Estimated by a model fitted to DFT

Formula  Case  Method  Remark  Result
4H-silicon carbide  complex formed by vanadium at the Si position and Bi at the Si position  estimated HSE  -  E$_{bind}$ (energy cost of separating the pair) for neutral pair from neutral constituents 1.3 eV
crystalline InGaZnO4, with Ga and Zn ordered in rows  complex of beryllium substituting for zinc and a Li_In substitution  estimated HSE06  shallow levels aren't counted  transition level above valence band (-1/-2) 1.23 eV
Hf0.5Zr0.5O2 in hafnia's polar orthorhombic form, with Hf and Zr in alternate (001) planes  B on Hf's site next to Fe on Zr's site  ML-predicted HSE06  -  pair binding energy at total charge +1 0.66 eV
zinc-blende ZnSe  P on interstitial sites [-1]  ML-r2SCAN  -  migration enthalpy 0.81 eV